ScYNi₂ (Cmcm) / ML-r2SCAN / reflectance (dip in reflectance) 47 %